Surrogate-model predictions

crystal & space group & case & functional & remark & result \\
\hline
α-Al2O3 & - & Cl at a site normally held by O immediately neighbouring substitutional Li on the Al site & ML-HSE06 & shallow levels aren't counted & ε(0/-1) − E_V 1.36 eV \\
4H-SiC & P63mc & substitutional Fe on the C site next to Si on the C sublattice & ML-HSE06 & - & binding energy (Fermi level at the valence band's top) 0.44 eV \\
monoclinic HfO2 & - & O replacing a Hf atom paired with a Li atom at an interstitial site & ML-estimated HSE06 & - & binding energy (positive if they attract) (between neutral defects) 3.76 eV \\
monoclinic ZrO2 & P21/c & Li on Zr's site next to Mn on Zr's site & surrogate HSE06 & shallow levels aren't counted & +2/+1 ionization level above the VBM 0.55 eV \\